Surrogate-model predictions

hexagonal Zn(0001) deposited on tetragonal NbTe4(110) / ML-estimated r2SCAN+rVV10 / W_sep 0.5 J m-2